Surrogate-model predictions

Calculations on Fm-3m Pt(100) on P21/c Ca3WO6(010) with estimated r2SCAN+rVV10 (remark: this method failed a lab check: work of separation) yield a work per unit area to separate the interface into two free surfaces of 1.6 J/m2.